Task: estimate the ML-r²SCAN+U result for FeNpO₄ (P2₁/c, No. 14) (T/K = 300).
Answer: isotopically pure κph 6 W/m-K

Q: What does ML-r2SCAN give for Ho₂Zn (I4/mmm, No. 139)?
A: The E_f is -0.3 eV/atom.

Task: estimate the ML-r2SCAN result for Zr24Ti2Cu3Pd5 (I422).
Answer: plasma energy ħω_p 1.9 eV

Q: What does ML-HSE06 give for melt-quenched amorphous SiO₂–La₂O₃–Ta₂O₅ (63 mol% SiO₂, 26 mol% La₂O₃, 11 mol% Ta₂O₅) (remark: a learned potential made the glass)?
A: The predicted gap with tail states is 5.5 eV.